monoclinic Ba$_8$SiGe$_7$O$_{24}$ in C2/m
functional: ML-HSE06
volume per atom: 15.3 Å³ per atom

Si4Pd9Rh3 in P-1
functional: ML-r2SCAN
density of states at the Fermi level: 0.465 per eV per atom

hexagonal La$_2$ZnAl$_3$ in P6$_3$/mmc
functional: ML-r2SCAN
DOS at E$_F$: 0.558 per eV per atom

tetragonal NaMgAs in P4/nmm, 300 K
functional: ML-r2SCAN
lattice thermal conductivity (k$_L$): 2.36 W/(m K)

monoclinic Zr$_2$NiMnO$_6$ in P2$_1$/c
functional: ML-r2SCAN+U and HSE06
band strength A of the most intense IR absorption: 1329 km/mol

rhombohedral GaTiF$_6$ in R$\bar{3}$
functional: ML-r2SCAN+U and HSE06
birefringence Δn: 0.007

trigonal Y$_6$CaSi$_2$Se$_{14}$ in P3
functional: ML-r2SCAN+SOC
spin-splitting parameter α of the valence band: 0.2516 eV Å

GaSb(110) [F$\bar{4}$3m]/MoSe$_2$(0001) [P6$_3$/mmc]
functional: ML-r2SCAN+rVV10 with HSE06 band edges
barrier height for electrons going from MoSe$_2$ to GaSb: -0.05 eV

tetragonal Ir$_3$ZnGa$_2$ in P4/mmm
functional: ML-r2SCAN
K/G: 2.38

orthorhombic SrZnGa$_2$Pt in Imm2
functional: ML-r2SCAN
elastic tensor component C$_{66}$: 21.8 GPa

monoclinic NbVCd$_6$Te$_2$O$_{17}$ in P2$_1$/c, (100) surface plane, from the bulk band edges
functional: ML-r2SCAN
electron affinity (EA): 4.38 eV

orthorhombic LuF$_3$ (lutetium trifluoride) in Pnma
functional: ML-r2SCAN
α$_{el}$: 3.82 Å³ per formula unit

tetragonal Cu$_2$PdSnO$_4$ in P$\bar{4}$2m
functional: ML-r2SCAN
density of states at the Fermi level: 0.229 per eV per atom

monoclinic Sc$_3$Be$_4$GaCoMo in P2/m
functional: ML-r2SCAN
Debye sound velocity v$_D$: 4.03 km s⁻¹

tetragonal Mg$_4$CoCu$_3$ in I4/mmm
functional: ML-r2SCAN
ε$_1$ at 633 nm: -15.6

orthorhombic AcAlPdPt$_9$ in Fmm2
functional: ML-r2SCAN
interband ε$_2$ at 1.25 eV: 39.7

AgCoF4 in I41md
functional: ML-r2SCAN+U
calculated density: 4.97 g cm⁻³

rhombohedral La$_2$Pu$_2$Al$_2$FeCu in R3m
functional: ML-r2SCAN+rVV10
interband ε$_2$ at 0.5 eV: 66

monoclinic Ga$_2$ZnBi$_3$ in P2$_1$/m
functional: ML-r2SCAN+rVV10
width of the hyperbolic frequency range: 0.000 eV

monoclinic Y$_3$RhSe$_6$ in P2$_1$/m
functional: ML-HSE06+D3
estimated band-gap energy (incl. SOC): 0.89 eV

trigonal Ga$_7$In$_2$ in P$\bar{3}$1m
functional: ML-r2SCAN
volume per atom: 20.4 Å³ per atom

monoclinic Ca$_2$Am$_3$Co$_2$Cu$_3$O$_{15}$ in C2
functional: ML-r2SCAN
average phonon frequency: 318 cm^-1

hexagonal GaSb (gallium(III) antimonide) in P6$_3$mc, Ge on the Sb site, in the growth limit that most favours this defect
functional: ML-r2SCAN+rVV10 with HSE06 band edges
remark: further charges may be stable
charge-state 0 formation energy (E$_F$ at the VB maximum): 0.32 eV

monoclinic SrMg$_5$As$_4$ in C2/m
functional: ML-r2SCAN+rVV10 shifted to the HSE06 gap
direct-transition absorption onset at α = 1 × 10⁴ cm⁻¹: 1.75 eV

tetragonal Sr$_2$LaY$_2$Hf$_4$Sb$_6$ in I$\bar{4}$m2
functional: ML-r2SCAN+rVV10
A$_U$: 0.58

tetragonal Ta$_8$W in I4/mmm
functional: ML-r2SCAN
interband ε$_2$ at 0.5 eV: 57

hexagonal CaWN$_2$ in P6$_3$/mmc
functional: ML-HSE06
estimated direct gap E$_g$^dir: 1.61 eV

La$_3$In/ZnS(001) metal-semiconductor junction
functional: ML-r2SCAN with HSE06 band edges
remark: this method failed a lab check
p-SBH: 2.73 eV

rhombohedral Ca$_3$Cd$_3$ZrO$_8$ in R$\bar{3}$m
functional: ML-r2SCAN
hole mass parallel to the c-axis: 2.76 mₑ

tetragonal MnHfSnO$_6$ in P4$_2$nm
functional: ML-r2SCAN+U
valence-band separation E$_{v1}$ − E$_{v2}$ within the VBM spin channel: 0.201 eV

rhombohedral Sc$_4$MgAg$_2$Zn in R$\bar{3}$m
functional: ML-r2SCAN
position of the lowest plasmon resonance: 11.9 eV

tetragonal Sc$_5$PtMg$_4$ in P4/mmm
functional: ML-r2SCAN
interband ε$_2$ at 1.25 eV: 18.9